These calculated values have been blurred a little, so none is exact

Within approximate HSE06 hybrid DFT, Mg on Hf's site next to Ta on Hf's site in HfZrO4 in Pc (an ordered alloy) is found to have a trap level E_t − E_v (−/2−) of 4.76 eV.
Diffusion of Ca-site Ga via Ca vacancies in fluorite-type CaF₂ (q=-1) was studied in approximate r2SCAN meta-GGA, where its migration energy (E_m) for three-dimensional transport equals 1.45 eV.
The complex formed by substitutional S on the O site and a vacant Zn site in wurtzite OZn was studied in approximate HSE06 hybrid DFT (remark: S_O–v_Zn(+4) can rearrange into a lower defect; S_O–v_Zn(+4) may not be converged; S_O–v_Zn can rearrange into a lower defect; the host may rearrange around S_O(+2)), where its binding energy for (S_O-Va_Zn)[4+] from S_O[2+] + Va_Zn[+] + h⁺ (> 0 is attractive) equals 5.9 eV.
The complex formed by substitutional C on the O site and substitutional Ge on the Al site in sapphire (Al₂O₃) was studied in approximate HSE06 hybrid DFT (remark: C_O–Ge_Al(+3) has rearranged away from the named sites), where its binding energy for (C_O-Ge_Al)[3+] from C_O[2+] + Ge_Al[+] (> 0 is attractive) equals 0.11 eV.
Within approximate HSE06 hybrid DFT, the complex formed by substitutional Ge on the In site and the F interstitial in bixbyite In₂O₃ in #206 (remark: Ge_In–F_i can rearrange into a lower defect; F_i can rearrange into a lower defect) is found to have a binding energy for (Ge_In-Fᵢ)[0] from Ge_In[+] + Fᵢ[−] (> 0 is attractive) of 0.95 eV.
The complex formed by substitutional S on the P site and substitutional Zn on the Ga site in cubic GaP was studied in approximate HSE06 hybrid DFT, where its binding energy for Fermi level at the conduction band minimum (> 0 is attractive) equals 0.68 eV.
Within approximate HSE06 hybrid DFT, the complex formed by substitutional Mg on the Si site and substitutional O on the N site in β-N₄Si₃ is found to have a binding energy for (Mg_Si-O_N)[−] from Mg_Si[2−] + O_N[+] (> 0 is attractive) of 3.07 eV.
A zinc divacancy in zincblende SeZn in #216 was studied in approximate HSE06 hybrid DFT (remark: v_Zn–v_Zn can rearrange into a lower defect), where its trap depth E_c − E_t (2−/3−) equals 0.9 eV.
Within approximate HSE06 hybrid DFT, the complex formed by substitutional B on the Al site and a N self-interstitial in w-AlN is found to have a binding energy for (B_Al-Nᵢ)[−] from B_Al[0] + Nᵢ[−] (> 0 is attractive) of 1.5 eV.
Within approximate r2SCAN meta-GGA, Mg migration by the vacancy mechanism in NiSi2 in Fm-3m (fluorite-type, on Ni's site, paired with a vacancy of Ni) (remark: In r2SCAN the search met a form with two or more host atoms on other elements' sites, 2.6 eV under the path's top; The r2SCAN search in 96 sites also met a path whose top is at only about 3.5 eV) is found to have a migration energy (E_m) for three-dimensional transport of 3.54 eV.
Within approximate HSE06 hybrid DFT, the complex formed by antisite C on the Si sublattice and a vacant Si site in 4H-CSi in #186 (remark: C_Si–v_Si(+1) can rearrange into a lower defect; C_Si–v_Si can rearrange into a lower defect; v_Si can rearrange into a lower defect) is found to have a binding energy for (C_Si-Va_Si)[+] from C_Si[0] + Va_Si[0] + h⁺ (> 0 is attractive) of 0.88 eV.
Within approximate HSE06 hybrid DFT, Si on Ga's site next to Zn on Ga's site in β-Ga2O3 in C2/m is found to have a binding energy for (Si_Ga-Zn_Ga)[+] from Si_Ga[+] + Zn_Ga[0] (> 0 is attractive) of 0 eV.
The complex formed by substitutional Sc on the Zr site and substitutional Si on the Zr site in monoclinic O₂Zr in #14 was studied in approximate HSE06 hybrid DFT (remark: some electrons of Sc_Zr–Si_Zr(-2) may be the host's own), where its binding energy for (Sc_Zr-Si_Zr)[2−] from Sc_Zr[−] + Si_Zr[−] (> 0 is attractive) equals -0.29 eV.
The complex formed by substitutional N on the As site and the Li interstitial in zincblende AsGa was studied in approximate HSE06 hybrid DFT, where its binding energy for Fermi level at the valence band maximum (> 0 is attractive) equals -0.07 eV.
The complex formed by substitutional P on the Si site and a vacant Si site in zincblende GeSi (ordered mixed crystal) was studied in approximate HSE06 hybrid DFT (remark: P_Si–v_Si(-1) can rearrange into a lower defect; P_Si–v_Si can rearrange into a lower defect; P_Si(+1) can rearrange into a lower defect), where its binding energy for Fermi level in the middle of the gap (> 0 is attractive) equals 0.3 eV.
Within approximate HSE06 hybrid DFT, the complex formed by substitutional Si on the Al site and the H interstitial in B3 AlAs is found to have a binding energy for (Si_Al-Hᵢ)[0] from Si_Al[+] + Hᵢ[−] (> 0 is attractive) of 1 eV.